Estimated by a model fitted to DFT

- ferroelectric orthorhombic HfO2, nearest-neighbor pair of W substituting for Hf and a C_Hf substitution: estimated HSE06 (remark: shallow levels aren't counted) ε(+2/+1) above the valence band maximum 3.24 eV
- wurtzite GaN, Lu_Ga-Ga_i pair: ML-predicted HSE06 (remark: shallow levels aren't counted) transition level above valence band (+1/-1) 3.08 eV